Estimates, from a fitted model

For each compound: ML-estimated enthalpy of formation ΔH_f [eV atom⁻¹]; ML-estimated thermal conductivity κ [W m⁻¹ K⁻¹]; ML-estimated melting temperature [K]; ML-estimated volume per atom [Å³]; ML-estimated Debye temperature [K]
Na2Si4O9 | -2.97, 4.37, 1422, 10.7, 692
Ba2Nb6Mo2O21 | -2.82, 1.74, 1687, 13.4, 429
Yb17O4 | -1.21, 1.39, 1342, 27, 182
Dy2Hf3Br18 | -1.79, 0.66, 894, 32, 132
Ni3TeS6 | -0.36, 3.53, 1031, 17.3, 338
Cu3BiTe4 | -0.15, 9.1, 861, 27, 167
Co3Sb2 | -0.12, 11.5, 1304, 15.5, 321
rubidium manganese trichloride (RbMnCl3) | -1.93, 1.17, 893, 27, 216
La0.9Sr0.1CoO2.985 | -2.57, 4.25, 1943, 11.3, 438
FeCd (No. 62) | 0.15, 22.3, 1139, 16.3, 276
Cs2LiLuCl6 | -2.49, 0.78, 1026, 28, 192
Co2O3 | -1.27, 17.2, 1777, 9.0, 619
MoCl6 | -0.88, 1.47, 394, 26, 170
Mg5Si2 (No. 166) | -0.17, 11.1, 1180, 21, 525
Ba5Sr | -0.02, 10.1, 932, 62, 112
Gd2W3O12 | -2.73, 2.34, 1508, 14.8, 295
CeTeSO7 | -2.13, 1.81, 1145, 14.8, 296
SrZn | -0.19, 30.1, 889, 32, 196
Rh2W | -0.24, 33.8, 2266, 14.2, 423
vanadium pentachloride (VCl5) (No. 14) | -1.08, 1.21, 315, 26, 168
iridium(III) selenide (Ir2Se3) (No. 60) | -0.37, 6.2, 1557, 18.2, 291
Os4O5 | -0.75, 34.7, 1789, 11.0, 389
antimony pentafluoride (SbF5) | -2.26, 2.57, 374, 15.1, 234
Zr5B6 | -0.91, 47.4, 2608, 12.6, 661
K4PdPtBr10 | -1.19, 0.59, 688, 31, 134
YbRu3 (I4/mmm) | -0.11, 16.9, 1830, 15.9, 254
RbSi3 | -0.08, 3.90, 1026, 26, 304
Tl(AgTe)2 | -0.16, 4.89, 796, 27, 115
In5Si4 | 0.06, 3.88, 693, 24, 253
LaS0.47Se0.53I | -2.13, 0.86, 1455, 33, 176
Rh2O2C2 (C2/m) | -0.48, 14.1, 1051, 12.3, 388
Li16.17Ir0.25Si4 (No. 63) | -0.24, 2.67, 959, 15.8, 480